Q: What does ML-DFT (r2SCAN) give for a neutral Zn vacancy in LaMg2ZnP3 in P63/mmc (Zn-rich)?
A: The formation energy E_f is 2.35 eV.

Q: What does ML-DFT (r2SCAN) give for a (130)-oriented surface of orthorhombic cesium silver telluride Cs2Ag5Te5 in No. 63?
A: The workfunction is 4.47 eV.